Estimated by a model fitted to DFT

compound  symmetry  system  method  activation energy for migration [eV]
HfO2  Pca21  As_i carrying total charge +3, polar orthorhombic  ML-HSE06  2.27